To the reader: each result here is what a machine-learned model estimates the named functional would give, not a calculation or measurement. Some random noise has been added.

Using surrogate r2SCAN, we find that the interface segregation energy (referenced to the dopant inside the semiconductor, negative if the best interface site attracts it) for the W interstitial at the interface between YSi and Ge(110) (remark: an idealized interface) is -3.4 eV.
Estimated best-site segregation energy (interface minus semiconductor interior) for interstitial Au in the interfacial region of Nb (bcc)/Si(110) (remark: an idealized interface) (surrogate r2SCAN): -3.0 eV.
Property: segregation energy (final minus initial energy as the dopant leaves the semiconductor interior for the best interface site); system: the Al interstitial placed at the Yb3Ge5-on-Ge(111) interface (remark: an idealized interface); surrogate r2SCAN value: about -2.3 eV.
What does surrogate r2SCAN give for the segregation energy (energy change on moving the dopant from inside the semiconductor to its most stable interface site) of the Ti_i defect at an interface site in the amorphous Hf0.7Al0.3O1.59N0.18/SiGe(001) stack (remark: an idealized interface; a learned potential made the glass)? about -0.9 eV.
The surrogate r2SCAN segregation energy (best interface site versus semiconductor bulk, negative values favour pile-up) for Ga substituting for Ge where Sc meets Ge(111) (remark: an idealized interface) is about -0.52 eV.
Density functional theory with surrogate r2SCAN puts the best-site segregation energy (interface minus semiconductor interior) for Al on Si(001) with the Cu_i defect at the interface (remark: an idealized interface) at -1.56 eV.
Our surrogate r2SCAN estimate of the dopant segregation energy (positive if the dopant prefers the semiconductor interior to every interface site) for S at a site normally held by Si at the junction of Y5Ge3 and Si(111) (remark: an idealized interface) is about -4.31 eV.
The minimum segregation energy (interface minus semiconductor interior, at the most favourable site) for an interstitial Mn atom at the interface of Si(111) with an overlayer of Pt2Ge (remark: an idealized interface), according to surrogate r2SCAN, is about -1.6 eV.
Modelling S at an interstitial site where VSi2 meets SiGe(001) (remark: an idealized interface) with surrogate r2SCAN, one finds that the segregation energy (energy change on moving the dopant from inside the semiconductor to its most stable interface site) is about -2.78 eV.
